Surrogate-model predictions

Formula  Space group  System  Theory  Remark  Result
Hf0.5Zr0.5O2 in hafnia's polar orthorhombic form, with Hf and Zr in alternate (001) planes  -  Si on Hf's site next to interstitial O  ML-HSE06  -  complex binding energy with E_F at the host's own trapped hole's level 0.57 eV
Mo  -  vacancy-mediated P_Mo (V_Mo partner), bcc  estimated r2SCAN  -  long-range migration barrier 1.44 eV
La2O3  P-3m1  interstitial Cl diffusion, hexagonal, charge +1  ML-predicted r2SCAN  -  migration energy 1.15 eV
α-quartz SiO2  P3221  hafnium substituting for silicon paired with sulfur on the oxygen site  surrogate HSE06  -  binding energy for Hf_Si(-1) + S_O(0) + e⁻ → Hf_Si–S_O(-2) 1.11 eV
SiC  P63mc  diffusing Cl interstitials, q = +3, 4H  estimated r2SCAN  -  migration barrier 2.24 eV
bixbyite In2O3  Ia-3  Sn substituting for In in the first coordination shell of the Fe interstitial  ML-estimated HSE06  -  binding energy evaluated at the host's own trapped hole's level -1.49 eV
rhombohedral LaAlO3  -  first-neighbour pair formed by one Re atom in place of a host Al atom and C at a site normally held by La  estimated HSE06  -  binding energy (positive if they attract) (C_La(-3) + Re_Al(0) → C_La–Re_Al(-3)) 2.07 eV
wurtzite GaN  P63mc  complex of Ca in place of one Ga atom and a Sc atom occupying a Ga site  estimated HSE06  -  charge-conserving binding energy for Ca_Ga(0) + Sc_Ga(0) → Ca_Ga–Sc_Ga(0) 0.03 eV
Al2O3  R-3c  interstitial Pd atom [+1], corundum  ML-HSE06  -  hopping barrier for long-range diffusion 1.94 eV
monoclinic HfO2  -  O_i defect immediately neighbouring one Hf atom in place of a host O atom  ML-HSE06  shallow levels aren't counted  E(+4/+2) − E_VBM 2.53 eV
rutile SnO2  P42/mnm  titanium in place of one tin atom next to an extra, interstitial sodium atom  estimated HSE06  -  binding energy at E_F = the valence band's top -0.07 eV
cuprite Cu2O  -  nearest-neighbor pair of a Ge_Cu substitution and C in place of one O atom  ML-estimated HSE06  shallow levels aren't counted  +1/0 level relative to the VBM 0.3 eV
YOF  R-3m  Fe hopping via vacancies, rhombohedral, on Y's site, paired with a vacancy of Y, charge -4  estimated r2SCAN  -  migration energy 2.71 eV
diamond (C)  -  carbon vacancy beside a Ge_C substitution  ML-predicted HSE06  shallow levels aren't counted  transition level above valence band (0/-1) 1.85 eV
CdTe  F-43m  O migration by the vacancy mechanism, zinc-blende, on Te's site, paired with a vacancy of Te, charge +2  ML-HSE06  -  long-range migration barrier 1.25 eV
bromellite (BeO)  -  F_i-Li_i complex  ML-HSE06  shallow levels aren't counted  transition level for +2/+1 relative to the VBM 0.4 eV
GaSb  -  Hf_Ga–V_Ga complex [-2], zinc-blende  ML-estimated HSE06  -  diffusion barrier 2.05 eV
tetragonal SrTiO3  -  Ni on Sr's site next to Ta on Sr's site  ML-predicted HSE06  -  binding energy (positive if they attract) (Ni_Sr(-1) + Ta_Sr(+3) → Ni_Sr–Ta_Sr(+2)) 0.29 eV
Si2N2O  Cmc21  Y occupying one Si site and interstitial Co on neighbouring sites  ML-predicted HSE06  -  binding energy (positive if they attract) (Y_Si(0) + Co_i(+1) → Y_Si–Co_i(+1)) 1.85 eV
monoclinic ZrO2  -  C_Zr-Sc_Zr complex  ML-predicted HSE06  shallow levels aren't counted  ε(-3/-5) measured down from the conduction band edge 0.24 eV
wurtzite ZnO  -  one F atom in place of a host O atom as a nearest neighbour of the Zn interstitial  ML-predicted HSE06  -  binding energy in the neutral charge state -0.36 eV
silicon  -  Na atom at an interstitial site next to a Si atom at an interstitial site  surrogate HSE06  shallow levels aren't counted  (+3/+1) level measured from the valence band maximum 0.16 eV
zinc-blende ZnSe  -  C on Se's site next to a vacancy of Se  ML-predicted HSE06  -  binding energy (positive if they attract) (C_Se(0) + v_Se(+2) → C_Se–v_Se(+2)) 0.5 eV
β-Ga2O3  -  extra, interstitial Cr atom beside a Mg_Ga substitution  estimated HSE06  -  binding energy in the neutral charge state 3.67 eV
beta-Si3N4  P63/m  one Si atom in place of a host N atom immediately neighbouring a single Zn atom replacing Si  ML-predicted HSE06  -  binding energy (positive if they attract) (Si_N(+1) + Zn_Si(0) → Si_N–Zn_Si(+1)) 4.86 eV
zinc-blende GaAs  F-43m  complex of an empty Ga lattice site and Fe on the Ga sublattice at nearest-neighbour separation  surrogate HSE06  -  energy gain upon Fe_Ga(0) + v_Ga(-2) → Fe_Ga–v_Ga(-2) 0.18 eV
CuAu-I ordered InGaAs2  -  B on the In site next to Hf in place of one In atom, an ordered alloy  ML-HSE06  -  binding energy (positive if they attract) (B_In(0) + Hf_In(+1) → B_In–Hf_In(+1)) -0.04 eV
Y3Al5O12  Ia-3d  migration of interstitial bromine, garnet, charge +1  ML-predicted r2SCAN  -  diffusion barrier 1.09 eV
TaC  -  C-site Pd with an adjacent C vacancy, rock-salt  estimated r2SCAN  -  kinetic barrier to long-range diffusion 3.9 eV
anatase TiO2  -  Sr_Ti-Sr_Ti complex  ML-predicted HSE06  -  binding energy of the -2 complex 0.42 eV
zinc-blende AlAs  F-43m  W replacing an Al atom next to interstitial Na  estimated HSE06  shallow levels aren't counted  +2/+1 thermodynamic level (from VBM) 1.06 eV
HfSiO4  I41/amd  Cd on Hf's site next to Re on Hf's site  ML-estimated HSE06  shallow levels aren't counted  -1/-2 charge-state transition energy above the VBM 4.59 eV